Estimated by a model fitted to DFT

Q: What does surrogate r²SCAN+rVV10 give for Zr5Al3C(0001)/Pt(100)?
A: The work of interfacial separation is 5.6 J m-2.

Task: estimate the surrogate r²SCAN+rVV10 result for CoPt(001)/Ti3AlN(100).
Answer: work of interfacial separation 4.63 J m-2

Q: What does surrogate r²SCAN+rVV10 give for Ni3Sn4(001)/RuAl(110)?
A: The work of interfacial separation is 3.14 J m-2.

Task: estimate the surrogate r²SCAN+rVV10 result for hexagonal NbN(10-10)/ZnGa2Te4(100) (remark: this method failed a lab check: work of separation).
Answer: work of interfacial separation 0.34 J m-2

Q: What does surrogate r²SCAN+rVV10 give for tetragonal MoO2(001)/PdCoO2(01-15)?
A: The work of interfacial separation is 2.02 J m-2.

Task: estimate the surrogate r²SCAN+rVV10 result for TaRu(101)/TbVO4(100) (remark: this method failed a lab check: work of separation).
Answer: work of interfacial separation 2.04 J m-2

Q: What does surrogate r²SCAN+rVV10 give for Pbam Ru5Si3(010) on Cmc21 Rb2Se3(010) (remark: this method failed a lab check: work of separation)?
A: The work of interfacial separation is 1.15 J m-2.

Q: What does surrogate r²SCAN+rVV10 give for NiSb2(101)/CdTe(100) (remark: this method failed a lab check: work of separation)?
A: The work of interfacial separation is 0.56 J m-2.

Q: What does surrogate r²SCAN+rVV10 give for Fd-3m MgCu2(110) on Pm-3m BaSnO3(110) (remark: this method failed a lab check: work of separation)?
A: The work of interfacial separation is 2.12 J m-2.

Q: What does surrogate r²SCAN+rVV10 give for FeNi3(100)/HfH2(112)?
A: The work of interfacial separation is 3.5 J m-2.

Task: estimate the surrogate r²SCAN+rVV10 result for P63/mmc BaAgSb(0001) on P3221 SiO2(10-10).
Answer: work of interfacial separation 1.24 J m-2

Task: estimate the surrogate r²SCAN+rVV10 result for Pmc21 ScAlN2(110) [wurtzite (10-10)] on I-42d CuGaTe2(110).
Answer: work of interfacial separation 0.92 J m-2

Q: What does surrogate r²SCAN+rVV10 give for PdGa(100)/Ti3AlC2(0001)?
A: The work of interfacial separation is 3.7 J m-2.

Task: estimate the surrogate r²SCAN+rVV10 result for Pm-3m Cu3Au(100) on R-3m CaCN2(01-12) (remark: this method failed a lab check: work of separation).
Answer: work of interfacial separation 0.88 J m-2

Q: What does surrogate r²SCAN+rVV10 give for the Ti-terminated Ti3AlC2(0001)/Sr(111) interface (remark: this method has passed no lab check, and failed one on pairs that react)?
A: The work of separation (WoS) is 1.79 J m-2.

Task: estimate the surrogate r²SCAN+rVV10 result for Nb3Ge(110)/CuBS2(101) (remark: this method failed a lab check: work of separation).
Answer: work of interfacial separation 3.22 J m-2

Task: estimate the surrogate r²SCAN+rVV10 result for R-3m As(0001) on P63/mmc Cr2AlC(0001).
Answer: work of interfacial separation 2.27 J m-2

Task: estimate the surrogate r²SCAN+rVV10 result for Pm-3m ThTe(110) on P212121 Ag2GeO3(001) (remark: this method failed a lab check: work of separation).
Answer: work of interfacial separation 2.5 J m-2

Q: What does surrogate r²SCAN+rVV10 give for HfIr3(111)/Mg2Sn(110) (remark: this method failed a lab check: work of separation)?
A: The work of interfacial separation is 2.76 J m-2.

Task: estimate the surrogate r²SCAN+rVV10 result for Pm-3m LaCd(100) on Pm-3m Ti3AlC(100).
Answer: work of interfacial separation 2.22 J m-2

Q: What does surrogate r²SCAN+rVV10 give for BaAg2(011)/Pt2Ge3(100)?
A: The work of interfacial separation is 1.72 J m-2.

Q: What does surrogate r²SCAN+rVV10 give for PtSi(101)/UO2F2(0001) (remark: this method failed a lab check: work of separation)?
A: The work of interfacial separation is 0.55 J m-2.

Q: What does surrogate r²SCAN+rVV10 give for I4/m Ti4O5(001) on Fm-3m Rh(100)?
A: The work of interfacial separation is 3.76 J m-2.

Q: What does surrogate r²SCAN+rVV10 give for the Ta-terminated tungsten carbide-type TaN(10−11)/Pt(111) interface (remark: this method has passed no lab check, and failed one on pairs that react)?
A: The work of separation (WoS) is 5.31 J m-2.

Task: estimate the surrogate r²SCAN+rVV10 result for WN(0001)/Ta5Ge3(101).
Answer: work of interfacial separation 5.68 J m-2

Task: estimate the surrogate r²SCAN+rVV10 result for the Ca-terminated CaSnO3(010)/Ta(110) interface (remark: this method failed a lab check: a work of adhesion's change between two substrates).
Answer: work of separation (WoS) 1.89 J m-2

Q: What does surrogate r²SCAN+rVV10 give for Cmcm ZrSi2(010) on Im-3m Mo(110)?
A: The work of interfacial separation is 5.03 J m-2.

Q: What does surrogate r²SCAN+rVV10 give for PrCd(111)/Lu(0001)?
A: The work of interfacial separation is 2.04 J m-2.

Q: What does surrogate r²SCAN+rVV10 give for R-3c Ti2O3(01-12) on Fd-3m LaRh2(110)?
A: The work of interfacial separation is 2.21 J m-2.

Task: estimate the surrogate r²SCAN+rVV10 result for Nb3Pt(110)/Cu2ZnSnS4(100) (remark: this method failed a lab check: work of separation).
Answer: work of interfacial separation 3.07 J m-2

Task: estimate the surrogate r²SCAN+rVV10 result for I4/mmm Ba2SnO4(001) on I-4 Cu2ZnSnSe4(100).
Answer: work of interfacial separation 0.32 J m-2

Q: What does surrogate r²SCAN+rVV10 give for LiGa(111)/HoTl(100)?
A: The work of interfacial separation is 1.76 J m-2.